crystal & space group & case & functional & result \\
\hline
GaPd$_{2}$Bi(110) surface & Fm$\bar{3}$m & - & an ML model of the study of adsorption in HSE06 (starting from r2SCAN's structures) & adsorption energy of CO by HSE06 -0.66 eV \\
Sr9Ge5 & P63/m & (0001) surface & ML-RPBE & adsorption energy of C by RPBE 3.15 eV \\
Co$_{3}$Pt$_{2}$Be$_{4}$(001) surface & I4/mmm & - & an ML model of the study of adsorption in HSE06+D4 (starting from r2SCAN+rVV10's structures) & adsorption energy of S by HSE06+D4 -1.66 eV \\
Ca$_{2}$Au$_{2}$Pb(100) surface & P4/mbm & - & ML-DFT-r2SCAN & adsorption energy of S by r2SCAN -2.06 eV \\
Ti$_{8}$SbMo$_{2}$Pd$_{6}$Au(100) surface & P2 & - & an ML model of the study of adsorption in HSE06+D4 (starting from r2SCAN's structures) & adsorption energy of CO by HSE06+D4 -2.41 eV \\
Li3YBi2 & P-3m1 & (0001) surface & ML-DFT-r2SCAN & adsorption energy of OH by r2SCAN -1.00 eV \\
MnGa$_{3}$Re$_{2}$(110) surface & Cmc2$_{1}$ & - & ML-DFT-r2SCAN & adsorption energy of H by r2SCAN -0.56 eV \\
GdFe6Al6 & Immm & (001) surface & ML-DFT-r2SCAN & adsorption energy of NH3 by r2SCAN -1.01 eV \\
Y$_{5}$Ge$_{4}$(001) surface & Pnma & - & ML-RPBE & adsorption energy of CO by RPBE -1.69 eV \\
Ba$_{2}$Be$_{2}$Al$_{2}$O$_{7}$(0001) surface & P312 & - & an ML model of the study of adsorption in HSE06 (starting from r2SCAN's structures) & adsorption energy of F by HSE06 0.84 eV \\
AgZn$_{8}$Ga$_{5}$(310) surface & I$\bar{4}$ & - & ML-RPBE & adsorption energy of H by RPBE 0.25 eV \\
Zr$_{2}$TaC$_{3}$(301) surface & Pnma & - & ML-DFT-r2SCAN & adsorption energy of H by r2SCAN -0.18 eV \\
Hf$_{5}$VN$_{6}$(12$\bar{3}$2) surface & R32 & - & an ML model of the study of adsorption in HSE06+D4 (starting from r2SCAN's structures) & adsorption energy of N by HSE06+D4 -0.73 eV \\
CuAlTe$_{2}$(001) surface & I$\bar{4}$2d & - & ML-RPBE & adsorption energy of OH by RPBE -0.13 eV \\
Fe2TcTl & I4/mmm & (102) surface & ML-BEEF-vdW, on RPBE's structures & adsorption energy of H by BEEF-vdW -0.52 eV \\
NbRuIrZn(331) surface & F$\bar{4}$3m & - & ML-DFT-r2SCAN & adsorption energy of OH by r2SCAN -1.42 eV \\
CrBe(112) surface & I4$_{1}$/amd & - & ML-BEEF-vdW, on RPBE's structures & adsorption energy of N by BEEF-vdW -1.57 eV \\
MgZr$_{3}$Cr$_{6}$Ga$_{2}$(001) surface & P$\bar{4}$2m & - & ML-DFT-r2SCAN & adsorption energy of S by r2SCAN -3.59 eV \\
Gd$_{4}$Ni$_{3}$Bi$_{8}$(111) surface & P$\bar{4}$m2 & - & ML-RPBE & adsorption energy of Cl by RPBE -1.72 eV \\
HfCuSb$_{2}$(102) surface & P4/nmm & - & ML-RPBE & adsorption energy of H by RPBE -0.24 eV \\
Th$_{3}$Rh$_{2}$Sn$_{3}$(10$\bar{1}$0) surface & P$\bar{6}$2m & - & ML-DFT-r2SCAN & adsorption energy of H by r2SCAN -0.63 eV \\
HfTiSbAs(10$\bar{1}$2) surface & P$\bar{3}$m1 & - & ML-BEEF-vdW, on RPBE's structures & adsorption energy of CO by BEEF-vdW -1.54 eV \\
CaVO$_{2}$(10$\bar{1}$4) surface & R$\bar{3}$m & - & an ML model of the study of adsorption in HSE06 (starting from r2SCAN's structures) & adsorption energy of NH3 by HSE06 -0.62 eV \\
C$_{10}$H$_{8}$O$_{2}$(10$\bar{3}$) surface & P2$_{1}$ & - & an ML model of the study of adsorption in HSE06 (starting from r2SCAN's structures) & adsorption energy of F by HSE06 0.66 eV \\
Ag$_{2}$CdSiTe$_{4}$(001) surface & I$\bar{4}$2m & - & ML-RPBE & adsorption energy of H by RPBE 1.20 eV \\
Pd$_{5}$GaAl$_{2}$(010) surface & Cmmm & - & an ML model of the study of adsorption in HSE06+D4 (starting from r2SCAN's structures) & adsorption energy of Cl by HSE06+D4 -1.23 eV \\
BaAl$_{2}$HfS$_{6}$(100) surface & C2/c & - & ML-DFT-r2SCAN & adsorption energy of O by r2SCAN 1.23 eV \\
Ce$_{3}$Sn$_{2}$O$_{10}$(113) surface & P4/nmm & - & an ML model of the study of adsorption in HSE06+D4 (starting from r2SCAN+rVV10's structures) & adsorption energy of H by HSE06+D4 -1.81 eV \\
Ni$_{8}$Ge(301) surface & I4/mmm & - & ML-RPBE & adsorption energy of OH by RPBE 0.04 eV \\
Mg$_{5}$Te$_{4}$Se(100) surface & I$\bar{4}$m2 & - & ML-RPBE & adsorption energy of H by RPBE 1.84 eV \\
RhNi$_{2}$Sr$_{3}$(010) surface & Cmmm & - & ML-RPBE & adsorption energy of H by RPBE -0.64 eV \\
Ca$_{2}$Rh$_{2}$In(100) surface & C2/c & - & an ML model of the study of adsorption in HSE06+D4 (starting from r2SCAN+rVV10's structures) & adsorption energy of CO by HSE06+D4 -2.55 eV \\